Estimates, from a fitted model

Columns: ML-estimated fundamental band gap [electron-volts]; ML-estimated Debye temperature θ_D [kelvin]; ML-estimated total thermal conductivity [W/(m K)]
Ag2In2Se6Sn | 1.3, 170, 0.61
Br0.12I0.88P | 1.8, 140, 1.1
Ag2CsS6Se | 2.3, 170, 0.46
BaCs2Nb2Se11 | 1.5, 150, 0.52
Cs3Dy2IrF13 | 2.4, 200, 1.0
KS3SbTl2 | 2.0, 140, 0.51
Ba0.95In0.05Te | 3.0, 170, 2.3
CdCl4K2 | 5.1, 200, 1.2
CaO3Zn2 | 3.9, 400, 6.2
MoNbO6Rb | 3.2, 320, 1.5
Li0.89Ag0.11GaS2 | 3.5, 330, 3.4
Cs2SnBr3.12Cl2.88 | 3.5, 120, 0.57
Mg0.13Ni0.87O | 3.9, 620, 13
C5S3 | 3.1, 200, 10
Li2Se4SiZn | 3.1, 260, 2.3
Ba2.7Mn0.3ScCoO6 | 1.9, 350, 1.5
Si0.1B0.9 | 1.9, 1100, 27
SbSe3Si | 1.2, 200, 1.1
Cd3Sb2Se8Sn | 1.3, 180, 0.49
KO8Sb5 | 3.1, 230, 1.7
TlGaO2 | 3.2, 240, 2.6
CsGd2Ag2.7Tl0.3Te5 | 1.1, 150, 0.48
Cl9Cs3Ga2 | 5.5, 140, 0.64
Ba2GdInSe4.8O0.2 (Cmc21) | 2.3, 200, 0.72
Pb0.6Si0.4Se | 1.0, 160, 0.61
DyIrLa2S7 | 1.4, 290, 1.5
Ir0.67O0.1S1.9 | 1.4, 360, 7.9
Ag6CoSb2Te7 | 0.73, 130, 0.30
Si0.94Ge0.06O2 | 8.1, 570, 4.6
Y0.04Ar0.96 | 11.4, 100, 3.3
Sn0.71Pb0.29Cl2 | 3.7, 160, 0.56
Mg3As1.54P0.46 | 1.6, 360, 3.0